Estimated by a model fitted to DFT

LuIr2 (110) (Fd-3m) with a LaCuO3 (10-14) (R-3c) overlayer by ML-predicted r2SCAN+rVV10 -> ideal work of separation 4.27 J m-2
SbI3 (0001) (R-3) with a MoTe2 (0001) (P6_3/mmc) overlayer by ML-predicted r2SCAN+rVV10 -> ideal work of separation 0.22 J m-2
Mg2Si (111) (Fm-3m) with a ZnS (111)A (F-43m) overlayer by ML-predicted r2SCAN+rVV10 -> ideal work of separation 1.07 J m-2
FeGa3 (101) (P4_2/mnm) with a VB2 (10-12) (P6/mmm) overlayer by ML-predicted r2SCAN+rVV10 (remark: this method failed a lab check: work of separation) -> ideal work of separation 4.28 J m-2
Fm-3m ZrC(100) on Immm V3B4(001) by ML-predicted r2SCAN+rVV10 -> ideal work of separation 3.8 J m-2
W (100) (Im-3m) with a V5Si3 (110) (I4/mcm) overlayer by ML-predicted r2SCAN+rVV10 -> ideal work of separation 6.47 J m-2
ZrPtGe (101) (Pnma) with a Hf (10-10) (P6_3/mmc) overlayer by ML-predicted r2SCAN+rVV10 -> ideal work of separation 4.07 J m-2
Cmcm V2B3(010) on R-3 CaMgC2O6(21-34) by ML-predicted r2SCAN+rVV10 (remark: this method failed a lab check: work of separation) -> ideal work of separation 1.24 J m-2